Neural-network predictions for real and hypothetical materials (not first-principles results):

When LaMnSC2 (I-4m2) is calculated with ML-DFT (r2SCAN), the elastic constant C66 is 77.1 GPa.
We ran ML-DFT (r2SCAN) on La5Ni3Cu2Al15 (I4mm, no. 107) and found that its elastic constant C66 is 55.4 GPa.
When HfTi4CrFeO13 (Cm, no. 8) is calculated with ML-DFT (r2SCAN), the elastic constant C66 is 72.1 GPa.
We ran ML-DFT (r2SCAN) on NbNiPt2 (Pmmn) and found that its elastic constant C66 is 63.7 GPa.
We ran ML-r2SCAN+U on MnW(HfO4)2 (Pm, no. 6) and found that its elastic constant C66 is 62.8 GPa.
When MgCrSi4O10 (P4/ncc) is calculated with ML-r2SCAN+U, the elastic constant C66 is 68.1 GPa.
We ran ML-DFT (r2SCAN) on TaAsTe (P4/nmm) and found that its elastic constant C66 is 68.3 GPa.
We ran ML-DFT (r2SCAN) on CaAg2F4 (C2/m) and found that its elastic constant C66 is 11.9 GPa.
When CuAlHfS3 (Cmcm, no. 63) is calculated with ML-DFT (r2SCAN), the elastic constant C66 is 27.7 GPa.
We ran ML-DFT (r2SCAN) on Cs2Li2P2Se6 (C2/m, no. 12) and found that its elastic constant C66 is 8.1 GPa.
We ran ML-r2SCAN+U on HgCa3F8 (C222, no. 21) and found that its elastic constant C66 is 24.2 GPa.
We ran ML-DFT (r2SCAN) on CaLuF5 (C2/c, no. 15) and found that its elastic constant C66 is 24.1 GPa.
When LiZn4AuSi4F30 (C2/m, no. 12) is calculated with ML-r2SCAN+rVV10, the elastic constant C66 is 22.5 GPa.
We ran ML-DFT (r2SCAN) on Ca4Mg3Pd2 (C2/m, no. 12) and found that its elastic constant C66 is 20.4 GPa.
When Bi(TeO3)I (P21/c, no. 14) is calculated with ML-r2SCAN+rVV10, the elastic constant C66 is 15.1 GPa.
We ran ML-DFT (r2SCAN) on Mo2RhIr5 (Amm2) and found that its elastic constant C66 is 164.4 GPa.
We ran ML-DFT (r2SCAN) on Al(SO4)(OH) (C2/c, no. 15) and found that its elastic constant C66 is 55.4 GPa.
We ran ML-r2SCAN+rVV10 on La2SiSb (Cmcm, no. 63) and found that its elastic constant C66 is 29.0 GPa.
We ran ML-DFT (r2SCAN) on Y2Ir2Al (Immm) and found that its elastic constant C66 is 58.1 GPa.
We ran ML-DFT (r2SCAN) on Pt5Sn2 (C2/c, no. 15) and found that its elastic constant C66 is 53.9 GPa.
We ran ML-DFT (r2SCAN) on Ca2MnUO6 (P21/c, no. 14) and found that its elastic constant C66 is 52.1 GPa.
When TcRh4Pd (Pmmm, no. 47) is calculated with ML-DFT (r2SCAN), the elastic constant C66 is 167.2 GPa.
When MnMgP (Pnma) is calculated with ML-DFT (r2SCAN), the elastic constant C66 is 58.0 GPa.
When NbCo5Zn4 (P4/mmm, no. 123) is calculated with ML-DFT (r2SCAN), the elastic constant C66 is 109.8 GPa.